Estimates for ideal, clean interfaces

## R-3c InF3(01-12) on Fd-3m Ge(110)
ML-predicted r2SCAN+rVV10 results
ideal work of separation (W_sep): 1.2 J m⁻²

## P63/mmc Mg(10-10) on I4/mcm W2B(211)
ML-predicted r2SCAN+rVV10 results
ideal work of separation (W_sep): 2.9 J m⁻²

## F-43m GaAs(110) on F-43m ScAuSn(110)
ML-predicted r2SCAN+rVV10 results
ideal work of separation (W_sep): 1.4 J m⁻²

## Sc(0001)/rutile-type IrO2(101) interface
ML-predicted r2SCAN+rVV10 results
remark: this method has passed no lab check, and failed one on pairs that react
separation work: 6.7 J m⁻²

## F-43m HoNiSb(110) on C2/m SrBi2O4(100)
ML-predicted r2SCAN+rVV10 results
ideal work of separation (W_sep): 1.2 J m⁻²

## Au(100) on an InGaO3(11-20) substrate
ML-predicted r2SCAN+rVV10 results
remark: this method failed a lab check: work of separation
ideal work of separation (W_sep): 1.2 J m⁻²

## Sc2O2S(0001) on a Nd2O2Se(0001) substrate
ML-predicted r2SCAN+rVV10 results
ideal work of separation (W_sep): 1 J m⁻²

## Cd(0001) on a Ba2TiO4(010) substrate
ML-predicted r2SCAN+rVV10 results
remark: this method failed a lab check: work of separation
ideal work of separation (W_sep): 0.6 J m⁻²

## P-3m1 MgO2H2(0001) on P-3m1 CaMg2Sb2(0001)
ML-predicted r2SCAN+rVV10 results
ideal work of separation (W_sep): 0.6 J m⁻²

## Ge(110) on a B(11-20) substrate
ML-predicted r2SCAN+rVV10 results
ideal work of separation (W_sep): 2.3 J m⁻²

## Fe(111) on a MnAl(001) substrate
ML-predicted r2SCAN+rVV10 results
ideal work of separation (W_sep): 4.5 J m⁻²

## YI3(0001) on a ZrSe2(0001) substrate
ML-predicted r2SCAN+rVV10 results
ideal work of separation (W_sep): 0.2 J m⁻²

## CuS2(110) on a Zr3Al3C5(0001) substrate
ML-predicted r2SCAN+rVV10 results
ideal work of separation (W_sep): 2.4 J m⁻²

## Pnma TiB(001) on P4/nmm InBi(001)
ML-predicted r2SCAN+rVV10 results
ideal work of separation (W_sep): 2 J m⁻²

## Cmce Ga(001) on Pbam Y4C5(110)
ML-predicted r2SCAN+rVV10 results
ideal work of separation (W_sep): 1.8 J m⁻²

## Pd(111) on a MgCu2(111) substrate
ML-predicted r2SCAN+rVV10 results
ideal work of separation (W_sep): 4.1 J m⁻²

## Au(111) on VSi2(11−21) (C40 structure)
ML-predicted r2SCAN+rVV10 results
remark: this method has passed no lab check, and failed one on pairs that react
separation work: 2.6 J m⁻²

## Fe(110) on a tetragonal YSi2(001) substrate
ML-predicted r2SCAN+rVV10 results
ideal work of separation (W_sep): 3.5 J m⁻²

## CaAg(001) on a NdOCl(001) substrate
ML-predicted r2SCAN+rVV10 results
remark: this method failed a lab check: work of separation
ideal work of separation (W_sep): 0.5 J m⁻²

## PtCoO2(0001) on a Rb2PtCl6(111) substrate
ML-predicted r2SCAN+rVV10 results
remark: this method failed a lab check: work of separation
ideal work of separation (W_sep): 1.5 J m⁻²

## Sm2O2S(0001) on a BAs(111)A substrate
ML-predicted r2SCAN+rVV10 results
ideal work of separation (W_sep): 2.1 J m⁻²

## FeNi3(100) on a CaO(100) substrate
ML-predicted r2SCAN+rVV10 results
remark: this method failed a lab check: work of separation
ideal work of separation (W_sep): 1.3 J m⁻²

## Fd-3m HfMo2(100) on P-3m1 SiTe2(01-11)
ML-predicted r2SCAN+rVV10 results
ideal work of separation (W_sep): 3.7 J m⁻²

## Pnnm PtGe2(110) on F-43m CdTe(100)
ML-predicted r2SCAN+rVV10 results
remark: this method failed a lab check: work of separation
ideal work of separation (W_sep): 0.5 J m⁻²